Estimated by a model fitted to DFT

[ML-predicted HSE06] α-quartz SiO2, first-neighbour pair formed by the Si monovacancy and N occupying one O site (remark: shallow levels aren't counted): ε(+1/0) above the valence band maximum = 2.85 eV
[ML-estimated HSE06] tetragonal SrTiO3 (space group I4/mcm), As substituting for O next to the Mn interstitial (remark: shallow levels aren't counted): ε(0/-1) above the valence band maximum = 2.92 eV
[estimated HSE06] wurtzite GaN, C_Ga substitutional defect paired with Cl on the N sublattice at nearest-neighbour distance (remark: shallow levels aren't counted): +3/+1 charge-state transition energy above the VBM = 2.17 eV
[ML-predicted HSE06] β-Ga2O3, nearest-neighbor pair of interstitial hydrogen and interstitial carbon (remark: shallow levels aren't counted): thermodynamic +3/+2 level above the valence band = 2.04 eV
[estimated HSE06] α-Al2O3, Be_Al-Cl_O pair (remark: shallow levels aren't counted): +2/+1 thermodynamic level (from VBM) = 0.79 eV
[ML-predicted HSE06] monoclinic HfO2 (space group P21/c), nearest-neighbor pair of a Co interstitial and Ti substituting for Hf (remark: shallow levels aren't counted): transition level for 0/-1 relative to the VBM = 4.31 eV
[ML-predicted HSE06] bixbyite In2O3, complex of S in place of one O atom and substitutional Si on the In sublattice (remark: shallow levels aren't counted): transition level above valence band (+7/+5) = 0.43 eV
[estimated HSE06] HfZrO4 (space group Pc), La_Zr-Lu_Zr pair, an ordered alloy (remark: shallow levels aren't counted): ε(+2/+1) above the valence band maximum = 0.32 eV
[ML-predicted HSE06] zircon, ZrSiO4, Se on O's site next to Sn on Zr's site (remark: shallow levels aren't counted): +2/+1 thermodynamic level (from VBM) = 1.24 eV
[surrogate HSE06] wurtzite BeO (space group P63mc), complex of Zn on the Be site and an extra, interstitial C atom (remark: shallow levels aren't counted): ε(+1/0) − E_V = 4.02 eV
[estimated HSE06] h-BN, substitutional lithium on the boron sublattice next to nitrogen at a boron site (remark: shallow levels aren't counted): (-1/-2) level measured from the valence band maximum = 4.17 eV
[ML-HSE06] cassiterite (SnO2), carbon atom occupying an oxygen site next to manganese on the tin site (remark: shallow levels aren't counted): (+6/+5) level measured from the valence band maximum = 0.21 eV
[ML-estimated HSE06] 2H-WSe2, Mg on W's site next to Re on W's site (remark: shallow levels aren't counted): transition level above valence band (-1/-2) = 0.72 eV
[estimated HSE06] wurtzite AlN (space group P63mc), first-neighbour pair formed by Hf at a site normally held by Al and W on the Al sublattice (remark: shallow levels aren't counted): thermodynamic charge transition level (+1/0) from the valence band = 4.09 eV
[estimated HSE06] HfSiO4 (space group I41/amd), nearest-neighbor pair of a hydrogen interstitial and cadmium in place of one silicon atom (remark: shallow levels aren't counted): transition level above valence band (+1/0) = 0.89 eV
[estimated HSE06] monoclinic ZrO2, Hf_Zr-N_i complex (remark: shallow levels aren't counted): transition level above valence band (+3/+2) = 1.07 eV
[ML-estimated HSE06] rutile GeO2, Ni on Ge's site next to interstitial Be (remark: shallow levels aren't counted): ε(+1/0) referenced to the valence band edge = 0.82 eV
[surrogate HSE06] zinc-blende ZnSe (space group F-43m), Ag at a site normally held by Zn immediately neighbouring Mg substituting for Zn (remark: shallow levels aren't counted): transition level above valence band (0/-1) = 0.44 eV
[estimated HSE06] zinc-blende GaP (space group F-43m), Sr on Ga's site next to Y on Ga's site (remark: shallow levels aren't counted): E(0/-1) − E_VBM = 0.29 eV
[surrogate HSE06] zinc-blende GaAs (space group F-43m), Ti on the Ga site next to a Li interstitial (remark: shallow levels aren't counted): transition level above valence band (+2/+1) = 0.34 eV
[estimated HSE06] 4H-SiC, nearest-neighbor pair of an extra, interstitial Cl atom and Ga at a Si site (remark: shallow levels aren't counted): ε(0/-2) referenced to the valence band edge = 2.88 eV
[surrogate HSE06] diamond cubic Si, complex of the Cl_i defect and an extra Mn atom between lattice sites at nearest-neighbour separation (remark: shallow levels aren't counted): +2/+1 ionization level above the VBM = 0.51 eV
[estimated HSE06] β-Si3N4 (space group P63/m), Ca_Si-Ga_N pair (remark: shallow levels aren't counted): (+1/0) level measured from the valence band maximum = 2 eV
[estimated HSE06] cubic InP (space group F-43m), Ga_In-O_P complex (remark: shallow levels aren't counted): E(0/-1) − E_VBM = 1.3 eV
[estimated HSE06] cuprite Cu2O, Cr_i defect directly beside the H_i defect (remark: shallow levels aren't counted): +1/0 thermodynamic level (from VBM) = 1.62 eV
[surrogate HSE06] zinc-blende SiGe, complex of B on the Ge sublattice and interstitial Ni at nearest-neighbour separation, an ordered alloy (remark: shallow levels aren't counted): transition level above valence band (0/-1) = 0.41 eV
[ML-HSE06] hexagonal La2O3 (space group P-3m1), Mn at an interstitial site in the first coordination shell of the F-on-O substitution (remark: shallow levels aren't counted): (+2/+1) level measured from the valence band maximum = 3.31 eV
[estimated HSE06] InGaZnO4 (space group P2/m), first-neighbour pair formed by Ba substituting for Ga and a single Mg atom replacing In, an ordered alloy (remark: shallow levels aren't counted): E(+2/+1) − E_VBM = 0.1 eV
[ML-estimated HSE06] molybdenite (MoS2) (space group P63/mmc), Se_S-Mn_i complex (remark: shallow levels aren't counted): +1/0 ionization level above the VBM = 1.27 eV
[surrogate HSE06] zinc-blende ZnS (space group F-43m), tungsten substituting for zinc beside selenium in place of one sulfur atom (remark: shallow levels aren't counted): ε(+2/+1) referenced to the valence band edge = 1.53 eV
[ML-HSE06] CaF2 (space group Fm-3m), Li occupying one Ca site directly beside a single Cr interstitial (remark: shallow levels aren't counted): +2/+1 level relative to the VBM = 2.64 eV
[ML-estimated HSE06] bixbyite Y2O3, first-neighbour pair formed by Te occupying one O site and a single O vacancy (remark: shallow levels aren't counted): energy of the +2/+1 transition above the valence band top = 3.55 eV